Estimates for ideal, clean interfaces

crystal  theory  remark  work of separation [J/m2]
Ta2Te3(20-1)/VIr3(100)  estimated r2SCAN+rVV10  -  1.8
Pm-3n Mo3Ge(111) on P63/mmc ScAl3C3(0001)  estimated r2SCAN+rVV10  this method failed a lab check: work of separation  3
CrO2(100)/Cu2HgSiTe4(110)  estimated r2SCAN+rVV10  this method failed a lab check: work of separation  1
4H SiC(0001)A/RbLaO2(0001)  estimated r2SCAN+rVV10  -  0.4
MnPt(001)/RbErS2(0001)  estimated r2SCAN+rVV10  this method failed a lab check: work of separation  0.4
ZrNi3(0001)/NbB(001)  estimated r2SCAN+rVV10  -  4.6
CuZn(110) on LaPO4(010) (monazite structure)  estimated r2SCAN+rVV10  this method failed a lab check: a work of adhesion's change between two substrates  0.5
PaIr3(100)/tetragonal GeO2(100)  estimated r2SCAN+rVV10  this method failed a lab check: work of separation  2.3
P6/mmm YCu5(11-21) on Fm-3m PtIn2(110)  estimated r2SCAN+rVV10  -  2.4
Al3Sc(111) bonded to MoSi2(110) (molybdenum disilicide structure)  estimated r2SCAN+rVV10  this method has passed no lab check, and failed one on pairs that react  2.8
Ir3Ge7(100)/SmSF(001)  estimated r2SCAN+rVV10  this method failed a lab check: work of separation  1
P4/mmm FePt(001) on Pnnm PtGe2(010)  estimated r2SCAN+rVV10  -  3.3
Cr(110)/ferroelectric orthorhombic ZrO2(110)  estimated r2SCAN+rVV10  this method failed a lab check: work of separation  2.4
R-3m Sb(0001) on Fm-3m HgPo(110)  estimated r2SCAN+rVV10  -  0.5
MnTiO3(10-14)/Lu2WO6(101)  estimated r2SCAN+rVV10  -  1.9
δ-NbN(100)/LaSe(100)  estimated r2SCAN+rVV10  -  1.2
Ti2AlC(0001)/VB(001)  estimated r2SCAN+rVV10  -  4.9
rhombohedral InSe(0001)/RbSmO2(10-11)  estimated r2SCAN+rVV10  -  0.3
La(001) bonded to TaC(001) (rock salt structure)  estimated r2SCAN+rVV10  this method has passed no lab check, and failed one on pairs that react  2.3
Fm-3m Au(100) on C2/m HgCdO2(010)  estimated r2SCAN+rVV10  this method failed a lab check: work of separation  1.1
C2/m Y2Si2O7(110) on R-3m SrNiF6(11-20)  estimated r2SCAN+rVV10  -  1.2
SrTl(110)/SrZrN2(10-14)  estimated r2SCAN+rVV10  this method failed a lab check: work of separation  0.9
LaZn(111)/Ti(0001)  estimated r2SCAN+rVV10  -  2.7
CrSb(10-10)/Co2Si(101)  estimated r2SCAN+rVV10  -  2.8
TiAl3(101)/LaN(100)  estimated r2SCAN+rVV10  this method failed a lab check: work of separation  2
HfC(100)/InP(110)  estimated r2SCAN+rVV10  this method failed a lab check: work of separation  1
P63/mmc PtSn(10-11) on P63/mmc Hf2S(10-10)  estimated r2SCAN+rVV10  -  2.7
P4/mmm FePt(001) on P21/m Pt6Si5(001)  estimated r2SCAN+rVV10  -  4.6
Pnma NaMgF3(101) on Fm-3m AgCl(100)  estimated r2SCAN+rVV10  -  0.7
Cu2CdSnTe4(001)/NaRhO2(10-14)  estimated r2SCAN+rVV10  -  0.8
CaPtO3(011)/SrS(100)  estimated r2SCAN+rVV10  -  1.3
NiSi(001)/CaMg2As2(10-11)  estimated r2SCAN+rVV10  this method failed a lab check: work of separation  1.2